crystal & method & remark & electron barrier from the first layer into the second [eV] \\
\hline
In0.875Ga0.125As/AlAs on Al0.75Ga0.25As(110) & ML-HSE06 with spin–orbit coupling & this method failed a lab check & 0.7 \\